Rough figures, taken from calculations and perturbed at random

| formula | space group | case | method | remark | result |
|---|---|---|---|---|---|
| 3C-SiC | F-43m | P on Si's site next to a vacancy of C | approximate HSE06 | - | association energy (P_Si• + V_C× + e⁻ ⇌ (P_Si–V_C)×, energy released on pairing) 0.99 eV |
| baddeleyite (ZrO₂) | - | Cl_O-La_Zr associate | approximate HSE06 | - | association energy (Cl_O•• + La_Zr× ⇌ (Cl_O–La_Zr)••, energy released on pairing) 1.27 eV |
| ordered Hf₀.₅Zr₀.₅O₂ | Pc | F_O-Y_Zr associate, modeled as an ordered alloy | approximate HSE06 | - | association energy (Fermi level at the conduction band minimum, energy released on pairing) -0.07 eV |
| monoclinic HfO2 | P21/c | Ta on Hf's site next to interstitial N | approximate HSE06 | Ta_Hf–N_i can rearrange into a lower defect; N_i can rearrange into a lower defect | association energy (neutral defects, energy released on pairing) 2.38 eV |
| α-Al2O3 | R-3c | Cl on O's site next to Ga on Al's site | approximate HSE06 | - | association energy (Cl_O• + Ga_Al• ⇌ (Cl_O–Ga_Al)••, energy released on pairing) 0.16 eV |
| wurtzite GaN | P63mc | Si on Ga's site next to a vacancy of N | approximate HSE06 | Si_Ga–v_N(+4) may not be converged | association energy (Si_Ga• + V_N••• ⇌ (Si_Ga–V_N)••••, energy released on pairing) -1.32 eV |